Estimates for ideal, clean interfaces

We ran ML-estimated r2SCAN+rVV10 on rhombohedral bismuth(01-12)/trigonal CaMg2Bi2(10-11) (remark: this method failed a lab check: work of separation) and found that its separation work is 0.48 J m-2. We ran ML-estimated r2SCAN+rVV10 on P63/m Nb3Se4(10-10) on P4/nmm InBi(001) and found that its separation work is 0.81 J m-2. We ran ML-estimated r2SCAN+rVV10 on tantalum nitride (10-10) [P-62m]/cubic trinickel silicide (100) and found that its separation work is 4.63 J m-2. We ran ML-estimated r2SCAN+rVV10 on hexagonal tantalum disilicide (10-10)/tetragonal indium(110) and found that its separation work is 2.03 J m-2. We ran ML-estimated r2SCAN+rVV10 on orthorhombic dicobalt silicide (001)/orthorhombic niobium monoboride (111) and found that its separation work is 4.39 J m-2. When Pm-3n Nb3Pt(110) on P63/mmc Ti(10-11) is calculated with ML-estimated r2SCAN+rVV10, the separation work is 4.77 J m-2. When Cmcm HfSi2(010) on F-43m InP(100) is calculated with ML-estimated r2SCAN+rVV10 (remark: this method failed a lab check: work of separation), the separation work is 2.41 J m-2. When Fm-3m PtSn2(110) on P4/mmm MnIr(101) is calculated with ML-estimated r2SCAN+rVV10, the separation work is 2.59 J m-2. We ran ML-estimated r2SCAN+rVV10 on Pm-3m TmIn3(100) on Fd-3m NdPt2(110) and found that its separation work is 2.91 J m-2. We ran ML-estimated r2SCAN+rVV10 on P63/mmc Mg(10-11) on P63/mmc TiSe(10-10) and found that its separation work is 0.96 J m-2. We ran ML-estimated r2SCAN+rVV10 on tetragonal cobalt distannide (101)/rhombohedral boron subarsenide (10-11) (remark: this method failed a lab check: work of separation) and found that its separation work is 2.89 J m-2. We ran ML-estimated r2SCAN+rVV10 on hexagonal niobium gallium carbide (0001)/tetragonal tin(101) and found that its separation work is 3.3 J m-2. When tetragonal HfSiS(001)/orthorhombic Ta5B6(010) is calculated with ML-estimated r2SCAN+rVV10, the separation work is 1.26 J m-2. When F-43m GaSb(110) on P42/mnm CoF2(101) is calculated with ML-estimated r2SCAN+rVV10, the separation work is 0.56 J m-2. We ran ML-estimated r2SCAN+rVV10 on Cmcm Nb2B3(010) on F-43m BeS(110) (remark: this method failed a lab check: work of separation) and found that its separation work is 1.82 J m-2. When cubic iridium(111)/rhombohedral RbLuS2(10-14) is calculated with ML-estimated r2SCAN+rVV10 (remark: this method failed a lab check: work of separation), the separation work is 1.34 J m-2. When tetragonal bismuth oxyiodide (001)/orthorhombic Ca3Ti2O7(100) is calculated with ML-estimated r2SCAN+rVV10, the separation work is 0.37 J m-2. When Fm-3m Al(111) on F-43m InAs(111)A is calculated with ML-estimated r2SCAN+rVV10 (remark: this method failed a lab check: work of separation), the separation work is 1.07 J m-2. We ran ML-estimated r2SCAN+rVV10 on cubic lead(111)/tetragonal V8N(110) and found that its separation work is 2.56 J m-2. When a gallium(010) coating on Zr-terminated strontium zirconate (101) is calculated with ML-estimated r2SCAN+rVV10 (remark: this method failed a lab check: a work of adhesion's change between two substrates), the ideal work of separation (W_sep) is 0.81 J m-2. When P-6m2 NbN(10-10) on P42/m PdS(100) is calculated with ML-estimated r2SCAN+rVV10 (remark: this method failed a lab check: work of separation), the separation work is 1.07 J m-2. When I4/mmm MoSi2(001) on R-3m HgIn(11-20) is calculated with ML-estimated r2SCAN+rVV10, the separation work is 1.47 J m-2. When cubic ZrIr3(100)/hexagonal holmium(10-10) is calculated with ML-estimated r2SCAN+rVV10, the separation work is 4.94 J m-2. We ran ML-estimated r2SCAN+rVV10 on Fm-3m Cs2TeCl6(110) on F-43m CdS(110) and found that its separation work is 0.17 J m-2.